ML-r2SCAN+rVV10 predicts that amorphous PbO–WO₃–TeO₂ (53 mol% PbO, 31 mol% WO₃, 16 mol% TeO₂) (remark: a learned potential made the glass) has a modulus of elasticity of 32.4 GPa.
ML-r2SCAN predicts that amorphous Fe64B31Ni5 (remark: a learned potential made the glass; the modulus is about 15% above a fully relaxed glass's) has a modulus of elasticity of 203 GPa.
ML-r2SCAN+rVV10 gives amorphous Si48Al39B13 oxynitride with 34% N (remark: a learned potential made the glass) a modulus of elasticity of 140 GPa.
ML-r2SCAN+rVV10 gives amorphous As7Ag56Se37 (remark: a learned potential made the glass) a modulus of elasticity of 37.6 GPa.